Surrogate-model predictions

The first-neighbour pair formed by a single Cu atom replacing Hf and Sc on the Hf sublattice in monoclinic HfO2 was studied in estimated HSE06, where its binding energy (positive if they attract) (Cu_Hf(-3) + Sc_Hf(-1) → Cu_Hf–Sc_Hf(-4)) equals -0.44 eV.

Within ML-estimated r2SCAN, the 0 state of the Ge_Mg-V_Mg pair in rock-salt MgO is found to have a migration barrier of 2.63 eV.

Within surrogate HSE06, the nearest-neighbour configuration of an interstitial H atom and substitutional Zn on the Si site in β-Si3N4 is found to have an energy gain upon Zn_Si(-1) + H_i(+1) → Zn_Si–H_i(0) of 1.26 eV.

The F-on-O substitution next to Ta substituting for Y in cubic Y2O3 was studied in ML-estimated HSE06, where its binding energy of the 0 complex equals 0.48 eV.